Estimated by a model fitted to DFT

With ML-r2SCAN, we obtain for migration of the Sr interstitial in cubic SiC [F-43m] (3C, q = +2) a migration barrier of 2.16 eV.